Machine-learning estimates, not calculations

## zircon-type HfSiO4, tin at the silicon position next to gallium at the hafnium position
ML-predicted HSE results
binding energy for (Ga(Hf)–Sn(Si))¹⁺ formed from Ga(Hf)¹⁺ + Sn(Si)⁰ (isolated defects minus complex): 0.58 eV

## rutile GeO2 [P42/mnm, No. 136], gallium at the germanium position next to copper at the germanium position
surrogate HSE results
binding energy for (Cu(Ge)–Ga(Ge))⁴⁻ formed from Cu(Ge)³⁻ + Ga(Ge)¹⁻ (isolated defects minus complex): -1.1 eV

## SiO2 [P3221], N migration by the interstitial mechanism, α-quartz, charge +3
ML-predicted r²SCAN results
migration barrier: 1.46 eV

## wurtzite ZnO [P63mc, No. 186], tellurium at the oxygen position next to carbon at the oxygen position
surrogate HSE results
binding energy for (C(O)–Te(O))¹⁻ formed from C(O)¹⁻ + Te(O)⁰ (isolated defects minus complex): 0.53 eV

## Al2O3 [C2/m, No. 12], migration of the cobalt interstitial, θ-phase, 1+ charge state
ML-estimated r²SCAN results
migration barrier: 0.29 eV

## monoclinic HfO2 [P21/c, No. 14], hafnium-site vacancy next to yttrium at the hafnium position
ML-predicted HSE results
remark: shallow levels aren't counted
charge-state transition level (1−/0) referenced to the VBM: 1.11 eV

## HfZrO4 [Pc, No. 7], sodium at an interstitial site next to hydrogen at an interstitial site, an ordered alloy
ML-estimated HSE results
binding energy for EF at midgap (isolated defects minus complex): -0.08 eV

## Si2N2O [Cmc21], Mn migration by the interstitial mechanism, orthorhombic, charge +1
ML-r²SCAN results
migration barrier: 0.34 eV

## ZrO2 [P42/nmc, No. 137], migration of the nickel interstitial, tetragonal, 2+ charge state
ML-r²SCAN results
migration barrier: 2.04 eV

## wurtzite GaN [P63mc], Be on Ga's site next to Sr on Ga's site
ML-predicted HSE results
binding energy for EF at the CBM (isolated defects minus complex): -0.12 eV

## Si3N4 [P63/m, No. 176], migration of the tantalum interstitial, β-phase, neutral charge state
ML-r²SCAN results
migration barrier: 0.62 eV

## tetragonal rutile SnO2, zinc at the tin position next to germanium at the tin position
surrogate HSE results
binding energy for neutral defects (isolated defects minus complex): 0.4 eV

## bixbyite In2O3, yttrium at the indium position next to rhenium at the indium position
ML-estimated HSE results
binding energy for (Re(In)–Y(In))³⁺ formed from Re(In)³⁺ + Y(In)⁰ (isolated defects minus complex): 0.1 eV

## 4H-SiC [P63mc], Pt on C's site next to vanadium (V, which isn't a vacancy) on Si's site
estimated HSE results
remark: shallow levels aren't counted
charge-state transition level (2−/1−) referenced to the VBM: 2.84 eV

## rhombohedral LaAlO3 [R-3c, No. 167], tin at the aluminum position next to beryllium at the aluminum position
estimated HSE results
binding energy for (Be(Al)–Sn(Al))⁰ formed from Be(Al)¹⁻ + Sn(Al)¹⁺ (isolated defects minus complex): 0.29 eV

## WSe2 [P63/mmc, No. 194], migration of the iron interstitial, bulk 2H, 2+ charge state
ML-HSE results
migration barrier: 1.07 eV

## CdTe [F-43m, No. 216], tin–vacancy pair moving on the cadmium sublattice, zinc-blende, neutral charge state
estimated r²SCAN results
migration barrier: 1.46 eV

## zinc blende InP [F-43m, No. 216], iron at an interstitial site next to zirconium at the indium position
ML-predicted HSE results
binding energy for EF at midgap (isolated defects minus complex): -0.18 eV

## β-Ga2O3, fluorine at an interstitial site next to fluorine at the oxygen position
estimated HSE results
binding energy for neutral defects (isolated defects minus complex): 3.97 eV

## hexagonal La2O3, zirconium at the lanthanum position next to titanium at the lanthanum position
estimated HSE results
binding energy for EF at the CBM (isolated defects minus complex): 0.28 eV

## MgO [Fm-3m, No. 225], potassium at an interstitial site next to a magnesium-site vacancy
ML-predicted HSE results
binding energy for neutral defects (isolated defects minus complex): 7.58 eV

## zinc blende GaAs, zinc at the gallium position next to nickel at the gallium position
estimated HSE results
remark: shallow levels aren't counted
charge-state transition level (2−/1−) referenced to the VBM: 0.47 eV

## InGaZnO4 [P2/m, No. 10], tantalum at the gallium position next to iron at the gallium position, an ordered alloy
ML-predicted HSE results
binding energy for EF at the VBM (isolated defects minus complex): -0.19 eV

## diamond (C), fluorine at an interstitial site next to a carbon self-interstitial
ML-estimated HSE results
binding energy for (C(i)–F(i))⁰ formed from C(i)¹⁺ + F(i)¹⁻ (isolated defects minus complex): 2.85 eV

## zinc blende SiGe [F-43m, No. 216], fluorine at an interstitial site next to arsenic at the germanium position, an ordered alloy
ML-estimated HSE results
binding energy for neutral defects (isolated defects minus complex): 1.57 eV

## wurtzite AlN [P63mc, No. 186], tellurium at the nitrogen position next to oxygen at the nitrogen position
surrogate HSE results
binding energy for (O(N)–Te(N))³⁺ formed from O(N)¹⁺ + Te(N)²⁺ (isolated defects minus complex): -0.7 eV

## Ge [Fd-3m], Si migration by the interstitial mechanism, diamond-cubic, charge -2
ML-estimated r²SCAN results
migration barrier: 0.75 eV

## zinc-blende ZnS [F-43m], Ca on Zn's site next to Se on S's site
ML-estimated HSE results
binding energy for (Ca(Zn)–Se(S))¹⁺ formed from Ca(Zn)⁰ + Se(S)¹⁺ (isolated defects minus complex): 0.16 eV